Read every value below as a machine-learned estimate of what the stated method would give, not as a calculation or measurement. Some random noise has been added.

Next is the Te-on-Ge substitution at the plane of contact between WSi2 and Ge(110) (remark: an idealized interface), where ML-predicted r2SCAN puts the dopant segregation energy (positive if the dopant prefers the semiconductor interior to every interface site) at about -2.27 eV.
ML-predicted HSE06 pair stabilization energy (energy saved by combining two neutral defects into a neutral complex) for the nearest-neighbour pair of one Li atom in an interstitial position and an extra Au atom between lattice sites in tetragonal SrTiO3: about 2.1 eV.
For the nearest-neighbour configuration of an interstitial Co atom and an extra C atom between lattice sites in rutile TiO2, ML-predicted HSE06 gives the binding energy (neutral pair relative to its separate neutral parts, positive if bound) as about 1.2 eV.
Turning to the Al(111)/antifluorite-type Li2O(111) junction incorporating a sheet density of 6.3e14 Cl atoms per cm² (remark: this method failed a lab check: a work of adhesion's change between two substrates), the ML-predicted r2SCAN+rVV10 work of separation amounts to about 0.5 J/m2.
This section concerns a film of Tl(0001) on Mo2C(110) (ζ-Fe2N structure) with H impurities at 3.3e14 cm⁻² at the interface (remark: this method has passed no lab check, and failed one on pairs that react), whose relaxed separation work in ML-predicted r2SCAN+rVV10 is 1.7 J/m².
For a system consisting of interstitial Al located at the Si(001)/LaGe (relaxed from COD 7222537) boundary (remark: an idealized interface), the ML-predicted r2SCAN dopant segregation energy (positive if the dopant prefers the semiconductor interior to every interface site) is about -1.63 eV.
This section concerns In(101) bonded to Nb-ended NbB2(0001) (aluminium diboride structure) with 4.0 Ti atoms per square nanometre in between (remark: this method has passed no lab check, and failed one on pairs that react), whose work of separation in ML-predicted r2SCAN+rVV10 is 3.8 J/m².
Modelling orthorhombic Si2N2O containing substitutional Ti on the N site and an empty N lattice site as nearest neighbours with ML-predicted HSE06, one finds that the pairing energy (isolated neutral defects minus neutral pair, positive if bound) is 2.6 eV.
The predicted bulk-to-interface transfer energy (dopant energy at the best interface site minus that in the semiconductor) for an interface between amorphous Y0.8Sr0.2O1.4 and Si(001) containing one H atom in an interstitial position (remark: an idealized interface; a learned potential made the glass), using ML-predicted r2SCAN, is about -0.6 eV.
We consider the P-on-Si substitution at the interface between Re and Si(110) (remark: an idealized interface), for which the ML-predicted r2SCAN dopant segregation energy (positive if the dopant prefers the semiconductor interior to every interface site) is -1.2 eV.
The short answer is that the ML-predicted HSE06 pairwise binding energy for substitutional Ti on the Hf site directly beside substitutional Sn on the Hf site in HfSiO4 (remark: all defects neutral) is 0.8 eV.
For the pairwise binding energy for Ge (Fd-3m) containing F at a site normally held by Ge and one F atom in place of a host Ge atom as nearest neighbours (remark: all defects neutral), the ML-predicted HSE06 value is 2.0 eV.
